Task: estimate the ML-HSE06 result for Sc4C2SBrCl [P63mc, #186].
Answer: predicted band gap Eg 1.0 eV

Q: What does ML-r2SCAN+U and HSE06 give for ErVO3 [C2/c]?
A: The ε∞ is 4.6.

Task: estimate the ML-r²SCAN result for crystalline Pt3W on amorphous HfO2 with 7 O/nm² between them (remark: a learned potential made the glass; this method failed a lab check).
Answer: Φm,eff 5.9 eV

Q: What does ML-r2SCAN+rVV10 with HSE06 band edges give for I41/amd MoB(001) on P-3m1 Nd2O2S(0001) (remark: this method failed a lab check; 4f levels left out)?
A: The n-type Schottky barrier is 1.5 eV.

Task: estimate the ML-r2SCAN+rVV10 with HSE06 band edges result for the hexagonal Nb2AlC (0001)/hexagonal SrCuAs (11-20) contact (remark: this method failed a lab check).
Answer: n-type Schottky barrier 0.3 eV

Task: estimate the ML-r²SCAN result for a-Y0.44Li0.4Zr0.16O0.61N0.38 (remark: a learned potential made the glass).
Answer: dielectric constant κ (static) 19

Q: What does ML-r2SCAN+rVV10 give for TlErPuBr6 [P-31c, #163] (remark: 4f levels left out)?
A: The predicted band gap Eg is 0.8 eV.

Task: estimate the ML-r²SCAN result for a VB/β-Ga2O3 (010) stack.
Answer: areal energy density of the interface 2.4 J m-2

Task: estimate the ML-HSE06 + SOC result for InP/Hg0.1875Cd0.8125S on InP(001) (remark: this method failed a lab check).
Answer: barrier height for electrons going from InP to Hg0.1875Cd0.8125S -0.4 eV

Task: estimate the ML-r²SCAN result for GdSiSe3 [P21/c].
Answer: ε∞ 7.5

Task: estimate the ML-r²SCAN result for Sr2Ni3Ge5Pt5 [P-1, #2].
Answer: formation energy -0.6 eV per atom

Task: estimate the ML-r2SCAN+rVV10 with HSE06 band edges result for the hexagonal Re (0001)/scheelite HfGeO4 (112) contact (remark: this method failed a lab check).
Answer: n-type Schottky barrier 2.4 eV

Task: estimate the ML-r²SCAN result for the (10-10) face of Ca4H6O [P63mc, #186].
Answer: ionisation energy 4.7 eV

Task: estimate the ML-r²SCAN result for the (201) face of K3BiTe3 [P213, #198].
Answer: ionisation energy 4.2 eV

Q: What does ML-r²SCAN give for AcSiO2N [Pnma]?
A: The shear modulus is 68 GPa.

Q: What does ML-r²SCAN give for the (10-1) face of Th6Ti2Zn4PtN3 [P1, #1]?
A: The electron work function is 3.0 eV.